Predictions of a model fitted to DFT for possibly hypothetical materials.

Task: estimate the ML-DFT (r2SCAN) result for CaZrZn glass (atomic ratio Ca:Zr:Zn = 79:12:9) (remark: a learned potential made the glass).
Answer: E_form 0.09 eV per atom

Q: What does ML-r²SCAN+rVV10 give for amorphous Si42B48O10 at 2.314 g/cm³ (remark: a learned potential made the glass)?
A: The E_form is -0.09 eV per atom.

Task: estimate the ML-r²SCAN+rVV10 result for amorphous Sb61Ga20K11In8 oxide (remark: a learned potential made the glass).
Answer: E_form -1.64 eV per atom

Q: What does ML-r²SCAN+rVV10 give for amorphous InAgGe (atomic ratio In:Ag:Ge = 31:12:57) (remark: a learned potential made the glass)?
A: The E_form is 0.16 eV per atom.

Task: estimate the ML-r²SCAN+rVV10 result for amorphous AsTeSe (atomic ratio As:Te:Se = 13:22:65) (remark: a learned potential made the glass).
Answer: E_form 0.07 eV per atom

Q: What does ML-r²SCAN+rVV10 give for amorphous Ge42Si35Ti12Zr11 oxide (remark: a learned potential made the glass)?
A: The E_form is -2.53 eV per atom.

Q: What does ML-r²SCAN+rVV10 give for amorphous Hf20.3Ta9.2Ti2.2O68.2 (remark: a learned potential made the glass)?
A: The E_form is -3.49 eV per atom.

Q: What does ML-r²SCAN+rVV10 give for amorphous SiC0.37 (ρ = 2.376 g/cm³) (remark: a learned potential made the glass)?
A: The E_form is 0.29 eV per atom.